# ML estimates for known or invented materials (not first-principles results)

We ran ML-r2SCAN with HSE06 band edges on an Al self-interstitial in Sr3Al2O6 in P21/c (remark: further charges may be stable) and found that its ε(+1/0) − Ev is 4.8 eV. When the BaSnAuSb2(001) surface in P21/m is calculated with ML-r2SCAN+rVV10, the E_vac − EF is 4.2 eV. When a-Ga-Al-O-N (cation ratio Ga:Al = 83:17, N/(N+O) = 0.33) is calculated with ML-DFT-r2SCAN (remark: a learned potential made the glass), the predicted bandgap with tail states is 2.4 eV. When the Cd2Al2Te5 homobilayer is calculated with ML-r2SCAN+rVV10 (remark: this method failed a lab check), the work of adhesion is 0.25 J/m^2. We ran ML-DFT-r2SCAN on Zr4InGa5Ni in I-4m2 and found that its predicted Eg is 0.0 eV. When KTbP4O12 in P21/c is calculated with ML-DFT-HSE06 (remark: 4f levels left out), the predicted Eg is 7.7 eV. When a MgTe2O5 (010) [Pbcn]/InSe (0001) [R3m] stack is calculated with ML-r2SCAN+rVV10 (remark: this method failed a lab check), the interfacial work of separation is 0.2 J/m^2. We ran ML-r2SCAN with HSE06 band edges on Mo3Ga on AlGaN2(000-1) (remark: this method failed a lab check) and found that its n-type Schottky barrier height is 1.9 eV. When Al2GeSiTe6 in Cm is calculated with ML-DFT-HSE06, the high-frequency relative permittivity is 9. We ran ML-DFT-HSE06 on NaBaH3 in Pnma and found that its predicted Eg is 3.8 eV. We ran ML-DFT-HSE06 on Au2TeSe2N in Cmc21 and found that its predicted Eg is 0.0 eV. We ran ML-DFT-r2SCAN on the (001) surface of Rb2MgZn2Si2H10 in C2/m and found that its ionization potential (IP) is 4.2 eV.